Machine-learning estimates for materials that may not exist (not first-principles results).

[ML-r2SCAN and HSE06] Y₂CuZr₄O₁₂ in P1̄, triclinic: εs = 18.9
[ML-r2SCAN+U and HSE06] Cs₄ON₁₀ in C2, monoclinic: εs = 6.00